Values estimated by a neural network (not simulated directly):

When tetragonal Ga2NiSb3 (P4/mbm, No. 127) is calculated with ML-r2SCAN+rVV10, the rigidity modulus is 26.8 GPa.
We ran ML-r2SCAN+rVV10 with HSE06 band edges on Cr (110) on a MgGa2O4 (001) substrate and found that its barrier height Φ_Bn is 1.02 eV.
We ran ML-PBEsol on tetragonal Fe4Ge6Ni2Th3 (I4/mmm, No. 139) and found that its K_0 is 147 GPa.
We ran ML-r²SCAN on orthorhombic Cd8Zr3 (Fmm2, No. 42) and found that its electron-phonon resistivity at 300 K is 39.9 μΩ-cm.
When Rh (001) on a Si-terminated Ti3SiC2 (0001) substrate is calculated with ML-r2SCAN+rVV10 (remark: this method failed a lab check), the work of separation (WoS) is 5.44 J/m^2.
When tetragonal NiO2Pd (I4122, No. 98) is calculated with ML-r2SCAN+U, the formation energy is -0.85 eV/atom.
When Nb on Mg's site in LaMg2NbN4 (Pmn21) is calculated with ML-HSE06 (remark: further charges may be stable), the (0/-1) CTL above the VBM is 3.28 eV.
We ran ML-r²SCAN on triclinic Ca2Ga2O3Se2(001) surface (P1, No. 1) and found that its surface energy σ is 0.60 J/m^2.